Q: What does ML-r²SCAN+rVV10 give for Mn2SiS6 (space group P-3m1)?
A: The predicted minimum vertical gap between the valence and conduction bands is 0.60 eV.

Task: estimate the ML-r²SCAN result for FeCoAl4 (space group I-4m2).
Answer: energy of the lowest-lying plasmon 18.3 eV